Machine-learning estimates, not calculations

| crystal | functional | remark | separation work [J m-2] |
|---|---|---|---|
| Ti3B4(001) [Immm]/PtSi(011) [Pnma] | ML-estimated r2SCAN+rVV10 | - | 3.33 |
| LaZn(110) [Pm-3m]/Cu2SiS3(010) [Cc] | ML-estimated r2SCAN+rVV10 | this method failed a lab check: work of separation | 2 |